# Predictions of a model fitted to DFT for known or invented materials (not simulated directly)

[ML-PBE0] tetragonal NaAg₇La₈F₃₂ (I422): formation energy = -3.34 eV per atom